Learned estimates of DFT results for possibly hypothetical materials (not calculations):

ML-r2SCAN shifted to the HSE06 gap predicts that Na3PaSn2O6 (P-3m1) has a refractive index at 589 nm for light polarized along c of 2.01.

ML-DFT-r2SCAN predicts that CaY$_{17}$Al$_2$InCo$_6$ (I4/mcm) has a net magnetization of 0.019 T.

ML-DFT-r2SCAN gives RuSeS (P213) an electronic zero-frequency reflectivity R(0) of 0.350.

ML-r2SCAN+U predicts that Mg$_2$FeTa$_3$O$_{11}$ (P-1) has a Pugh's ductility index (B/G) of 2.07.

ML-DFT-r2SCAN gives Sr$_4$CaTi$_4$VTcN$_{11}$ (R-3m) an optical reflectivity R at 650 nm of 31.7 %.

ML-DFT-HSE06 predicts that oxygen on the arsenic site (O$_{As}$) in MgAs$_2$ (I4$_1$22) (remark: further charges may be stable) has a (0/−) acceptor level below the conduction band of 0.79 eV.

ML-DFT-r2SCAN gives Pt2AuZn4Ga3 (P-4m2) a shear sound velocity of 1.53 km/s.

ML-DFT-r2SCAN predicts that Rb$_3$HfClF$_{12}$ (R-3) has a r2SCAN band gap without spin-orbit coupling of 3.60 eV.